Estimates for ideal, clean interfaces

estimated r²SCAN+rVV10 gives the Ir (111)–ZrN (110) (rock salt type) interface (remark: this method has passed no lab check, and failed one on pairs that react) a work of separation of 3.93 J/m².